{"formula": "MgSnSb2", "sg": "I-42d", "xc": "ML-HSE06+D3", "formation energy [eV per atom]": -0.15}
{"formula": "CaPt2Al5", "sg": "Immm", "case": "Ca and Al on each other's sites, charge: 0", "xc": "ML-r²SCAN", "defect formation energy E_form of a closely spaced antisite pair [eV]": 2.38}
{"formula": "glassy SiYAlTiOxNy (Si:Y:Al:Ti = 36:30:20:14, O:N = 84:16)", "xc": "ML-r²SCAN", "remark": "a learned potential made the glass", "predicted band gap including tail states [eV]": 2.72}
{"formula": "Sc3AlO", "sg": "Pm-3m", "case": "(110) surface", "xc": "ML-r2SCAN+U+rVV10", "electron work function [eV]": 2.97}
{"formula": "glassy Al0.74Zr0.23P0.03O1.645", "xc": "ML-r2SCAN+rVV10", "remark": "a learned potential made the glass", "mass density ρ_m [g cm⁻³]": 3.78}
{"formula": "monoclinic Ca3Ti2O6", "sg": "C2/m", "xc": "ML-r2SCAN+U", "effective mass of electrons [m₀]": 1.51}
{"formula": "LiLa2DyCu6SeO10", "sg": "Pm-3", "xc": "ML-r2SCANh", "formation energy [eV per atom]": -1.87}
{"formula": "trigonal Sr7Nb4WO20(10-12) slab", "sg": "P3m1", "xc": "ML-r²SCAN", "S adsorption energy (r2SCAN) [eV]": -0.03}
{"formula": "glassy SiMgNbOxNy (Si:Mg:Nb = 62:27:11, O:N = 91:9)", "xc": "ML-r2SCAN with HSE06's shift", "remark": "a learned potential made the glass; this method failed a lab check", "predicted E_Tauc [eV]": 4.49}
{"formula": "triclinic CoV2O6(110) slab", "sg": "P-1", "case": "from the bulk band edges", "xc": "ML-r2SCAN+U", "ionisation energy [eV]": 7.92}
{"formula": "tetragonal TeO2F2", "sg": "I4_1md", "xc": "ML-r²SCAN", "ion-clamped dielectric constant (r²SCAN)": 3.11}
{"formula": "tetragonal Ra7SrTi8O24(100) slab", "sg": "I4mm", "case": "from the bulk band edges", "xc": "ML-r²SCAN", "ionisation energy [eV]": 5.07}
{"formula": "rhombohedral La8As4PSe3", "sg": "R-3m", "xc": "ML-r2SCAN+rVV10", "formation energy [eV per atom]": -2.07}
{"formula": "AlPO4 (10-10)/AlN (11-20)", "xc": "ML-r2SCAN+rVV10", "remark": "this method failed a lab check", "work of separation per unit area [J/m2]": 1.19}
{"formula": "InAsO3", "sg": "R-3", "xc": "ML-r2SCAN+rVV10", "hole effective mass [m₀]": 2.15}
{"formula": "YCrGe2", "sg": "Pbam", "case": "Cr and Ge on each other's sites, charge: 0", "xc": "ML-r²SCAN", "defect formation energy E_form of a closely spaced antisite pair [eV]": 2.03}